Predictions of a model fitted to DFT for materials that may not exist (not simulated directly).

At the ML-r2SCAN+rVV10 level, C8H12Br4 in #14 shows an elastic constant C12 of 6 GPa. At the ML-r2SCAN level, Bi8Ni3Mg in #140 shows a cohesive energy of the solid of 2.9 eV per atom.